Machine-learning estimates, not calculations

Crystal	Space group	Case	Theory	Migration barrier [eV]
4H-CSi	-	helium hopping between interstitial positions, doubly positive	ML-predicted r2SCAN	2.09
rhombohedral FOY	-	diffusion of yttrium-site zirconium via yttrium vacancies, doubly negative	estimated r2SCAN	3.28
zinc-blende CdTe	-	diffusion of cadmium-site germanium via cadmium vacancies, net charge 0	ML-r2SCAN	1.73
GeO2	P42/mnm	C migration by the interstitial mechanism, rutile, charge -2	surrogate r2SCAN	1.75
bixbyite In₂O₃	-	molybdenum hopping between interstitial positions, net charge +6	ML-estimated HSE06	1.71
polar orthorhombic HfO₂	-	nitrogen hopping between interstitial positions, singly negative	ML-estimated HSE06	1.03
rock-salt MgO	-	tellurium hopping between interstitial positions, doubly positive	estimated r2SCAN	1.46
zinc-blende SeZn	-	manganese hopping between interstitial positions, singly positive	ML-predicted r2SCAN	0.46
tetragonal OSn	-	iron hopping between interstitial positions, triply positive	ML-predicted r2SCAN	0.67